# Values estimated by a neural network for known or invented materials (not first-principles results)

When monolayer SnS on TaC(100) is calculated with ML-r2SCAN+rVV10, the unrelaxed work of adhesion is 0.83 J/m2. When monolayer GaTe on NbSe2 is calculated with ML-r2SCAN+rVV10, the unrelaxed work of adhesion is 0.26 J/m2. When the cadmium(0001)–single-layer tin monosulfide interface is calculated with ML-r2SCAN+rVV10, the unrelaxed work of adhesion is 0.52 J/m2. When the niobium diselenide–single-layer tungsten disulfide interface is calculated with ML-r2SCAN+rVV10, the unrelaxed work of adhesion is 0.30 J/m2. When the copper(111)–single-layer titanium trisulfide interface is calculated with ML-r2SCAN+rVV10, the unrelaxed work of adhesion is 1.35 J/m2. We ran ML-r2SCAN+rVV10 on the tantalum(100)–single-layer antimonene interface and found that its unrelaxed work of adhesion is 4.82 J/m2. When monolayer WSSe (Se side down) on Ru(10-11) is calculated with ML-r2SCAN+rVV10, the unrelaxed work of adhesion is 1.33 J/m2. We ran ML-r2SCAN+rVV10 on monolayer ZrSe3 on Fe(110) and found that its unrelaxed work of adhesion is 2.51 J/m2. When the nickel(111)–single-layer molybdenum ditelluride interface is calculated with ML-r2SCAN+rVV10, the unrelaxed work of adhesion is 1.37 J/m2. When monolayer phosphorene on V(110) is calculated with ML-r2SCAN+rVV10, the unrelaxed work of adhesion is 5.73 J/m2. We ran ML-r2SCAN+rVV10 on monolayer SnSe2 on PdTe2 and found that its unrelaxed work of adhesion is 0.29 J/m2. We ran ML-r2SCAN+rVV10 on monolayer PbI2 on Ti2CCl2 and found that its unrelaxed work of adhesion is 0.19 J/m2. We ran ML-r2SCAN+rVV10 on the ruthenium(0001)–single-layer molybdenum disulfide interface and found that its unrelaxed work of adhesion is 1.71 J/m2. When the ruthenium dioxide (110)–single-layer molybdenum diselenide interface is calculated with ML-r2SCAN+rVV10, the unrelaxed work of adhesion is 0.42 J/m2. When monolayer TiS3 on As(0001) is calculated with ML-r2SCAN+rVV10, the unrelaxed work of adhesion is 0.32 J/m2. We ran ML-r2SCAN+rVV10 on the cobalt disilicide (110)–single-layer germanium selenide interface and found that its unrelaxed work of adhesion is 1.85 J/m2. We ran ML-r2SCAN+rVV10 on monolayer α-In2Se3 (tetrahedral In down) on Ti3C2Cl2 and found that its unrelaxed work of adhesion is 0.22 J/m2. When the tantalum(110)–single-layer hafnium disulfide interface is calculated with ML-r2SCAN+rVV10, the unrelaxed work of adhesion is 2.54 J/m2. We ran ML-r2SCAN+rVV10 on the Td-WTe2–single-layer platinum diselenide interface and found that its unrelaxed work of adhesion is 0.27 J/m2. We ran ML-r2SCAN+rVV10 on monolayer WSSe (Se side down) on Ta(110) and found that its unrelaxed work of adhesion is 1.40 J/m2. When monolayer GaS on Rh(100) is calculated with ML-r2SCAN+rVV10, the unrelaxed work of adhesion is 1.46 J/m2. We ran ML-r2SCAN+rVV10 on the cobalt(0001)–single-layer tin diselenide interface and found that its unrelaxed work of adhesion is 3.30 J/m2. We ran ML-r2SCAN+rVV10 on the arsenic(01-12)–single-layer tin monosulfide interface and found that its unrelaxed work of adhesion is 0.41 J/m2. We ran ML-r2SCAN+rVV10 on the cobalt disilicide (110)–single-layer tin selenide interface and found that its unrelaxed work of adhesion is 1.60 J/m2.